Surrogate-model predictions

Compound	System	Theory	Remark	Result
monoclinic HfO2	F replacing an O atom next to a Na_i interstitial	ML-estimated HSE06	shallow levels aren't counted	energy of the 0/-1 transition above the valence band top 5.6 eV
hexagonal GaN	one Cl atom in an interstitial position in the first coordination shell of Si occupying one N site	ML-HSE06	shallow levels aren't counted	ε(+4/+2) − E_V 0.21 eV